These calculated values have been blurred a little, so none is exact

4H-SiC, 1NN complex of the V_C defect with substitutional N on the C site / approximate HSE06 / binding energy (positive if they attract) (N_C(+1) + v_C(0) → N_C–v_C(+1)) 0.18 eV
monoclinic HfO2, complex of a Ca_Hf substitution and N in place of one O atom / approximate HSE06 (remark: the host may rearrange around Ca_Hf–N_O(+5); Ca_Hf–N_O(+5) may not be converged; the host may rearrange around Ca_Hf–N_O(+4); Ca_Hf–N_O(+4) may not be converged) / transition level above valence band (+5/+4) -0.07 eV
hexagonal La2O3, V_O-V_O complex / approximate HSE06 / transition level above valence band (+3/+2) 3.98 eV
alpha-quartz SiO2 (P3221), complex of As in place of one Si atom and an As_Si substitution / approximate HSE06 (remark: the host may rearrange around As_Si–As_Si(0)) / binding energy of the complex formed via As_Si(-1) + As_Si(+1) → As_Si–As_Si(0) 2.02 eV
BN (F-43m), S on N's site next to S on N's site / approximate HSE06 / stabilization energy of the pair in S_N(+1) + S_N(+1) + 2 e⁻ → S_N–S_N(0) 0.36 eV
HfSiO4 (I41/amd), migration of interstitial Ar, zircon-type, charge 0 / approximate HSE06 / migration barrier (along [0 0 1]) 0.02 eV
β-Ga2O3, interstitial O atom directly beside one H atom in an interstitial position / approximate HSE06 / charge-conserving binding energy for H_i(+1) + O_i(0) → H_i–O_i(+1) 0.43 eV
bixbyite Y2O3, substitutional Ge on the Y site and a single Si atom replacing Y on neighbouring sites / approximate HSE06 / thermodynamic 0/-2 level above the valence band 4.96 eV